| Crystal | Method | Remark | Effective work function [eV] |
|---|---|---|---|
| amorphous SiO$_2$–crystalline Hf interface | ML-r²SCAN | a learned potential made the glass; this method failed a lab check | 3.66 |